# Surrogate-model predictions for materials that may not exist (not simulated directly)

ML-PBEsol with spin–orbit coupling run on tetragonal NiIrZn₂ (space group P4/mmm, tetragonal) finished: room-temperature resistivity = 6.4 micro-ohm cm
ML-r²SCAN run on tetragonal TiNbON (space group P4/nmm, tetragonal) finished: room-temperature resistivity = 36.2 micro-ohm cm
ML-GGA-PBEsol run on La3Y2Sc4Si6 (space group I4/mmm) finished: room-temperature resistivity = 124 micro-ohm cm
ML-GGA-PBEsol run on CuNiTe2 (space group P-3m1) finished: room-temperature resistivity = 17.4 micro-ohm cm
ML-PBEsol with spin–orbit coupling run on tetragonal ZrSnSb (space group P4/nmm, tetragonal) finished: room-temperature resistivity = 25.0 micro-ohm cm
ML-r²SCAN run on trigonal Cu₂Cr₃ (space group P3̄m1, trigonal) finished: room-temperature resistivity = 35.1 micro-ohm cm
ML-GGA-PBEsol run on monoclinic Th₂Cr₂₂MoC₉ (space group P2/m, monoclinic) finished: room-temperature resistivity = 138 micro-ohm cm
ML-r²SCAN run on hexagonal CaNi₆Ga₄ (space group P6̄m2, hexagonal) finished: room-temperature resistivity = 19.7 micro-ohm cm
ML-r²SCAN run on orthorhombic YNiSn₃ (space group Cmmm, orthorhombic) finished: room-temperature resistivity = 29.1 micro-ohm cm
ML-GGA-PBEsol run on orthorhombic Y₂CoRhGa₄ (space group Amm2, orthorhombic) finished: room-temperature resistivity = 50 micro-ohm cm
ML-r²SCAN run on orthorhombic SPd (space group Pnma, orthorhombic) finished: room-temperature resistivity = 55 micro-ohm cm
ML-r²SCAN run on orthorhombic CaMgNi (space group Pnma, orthorhombic) finished: room-temperature resistivity = 14.4 micro-ohm cm
ML-GGA-PBEsol run on trigonal MnGa₄Fe₃Ag₃Ge (space group P3̄1m, trigonal) finished: room-temperature resistivity = 33.9 micro-ohm cm
ML-r²SCAN run on cubic LaPb₃ (space group Pm3̄m, cubic) finished: room-temperature resistivity = 27.1 micro-ohm cm
ML-r²SCAN run on orthorhombic LaRh₂Sn (space group Pmmn, orthorhombic) finished: room-temperature resistivity = 41.0 micro-ohm cm
ML-r²SCAN run on cubic Hf₃P (space group Fm3̄m, cubic) finished: room-temperature resistivity = 71 micro-ohm cm
ML-r²SCAN run on tetragonal DyPt₂Ge₂ (space group I4/mmm, tetragonal) finished: room-temperature resistivity = 33.9 micro-ohm cm
ML-r²SCAN run on cubic Mg₁₃Al₁₆ (space group I4̄3m, cubic) finished: room-temperature resistivity = 17.4 micro-ohm cm
ML-PBEsol with spin–orbit coupling run on D022 NbGa₃ finished: room-temperature resistivity = 26.6 micro-ohm cm
ML-r²SCAN run on Zr2TaN4 (space group I4mm) finished: room-temperature resistivity = 55 micro-ohm cm
ML-r²SCAN run on cubic DyLuIrPt (space group F4̄3m, cubic) finished: room-temperature resistivity = 8.6 micro-ohm cm
ML-r²SCAN run on tetragonal ErAu₆ (space group P4/nbm, tetragonal) finished: room-temperature resistivity = 17.6 micro-ohm cm
ML-r²SCAN run on cubic IrGa₂ (space group Fm3̄m, cubic) finished: room-temperature resistivity = 16.8 micro-ohm cm
ML-GGA-PBEsol run on VRe2Pb (space group Fm-3m) finished: room-temperature resistivity = 37.3 micro-ohm cm
ML-GGA-PBEsol run on rhombohedral Li₂CaMg₂Ge₂ (space group R3̄m, rhombohedral) finished: room-temperature resistivity = 55 micro-ohm cm
ML-r²SCAN run on LaNiGa2 (space group Cmcm) finished: room-temperature resistivity = 47 micro-ohm cm
ML-r²SCAN run on orthorhombic Cu₂ZrGa (space group Pbam, orthorhombic) finished: room-temperature resistivity = 32.5 micro-ohm cm
ML-GGA-PBEsol run on hexagonal VTl₂ (space group P6/mmm, hexagonal) finished: room-temperature resistivity = 73 micro-ohm cm
ML-r²SCAN run on monoclinic Fe₂IrPt₈ (space group C2/m, monoclinic) finished: room-temperature resistivity = 36.9 micro-ohm cm
ML-r²SCAN run on hexagonal K₇CrCu₃Ag₁₄Au₃₃ (space group P6/mmm, hexagonal) finished: room-temperature resistivity = 13.4 micro-ohm cm
ML-r²SCAN run on trigonal NbNi₃Se₅ (space group P3̄, trigonal) finished: room-temperature resistivity = 115 micro-ohm cm
ML-r²SCAN run on rhombohedral Ba₂YCu (space group R3m, rhombohedral) finished: room-temperature resistivity = 83 micro-ohm cm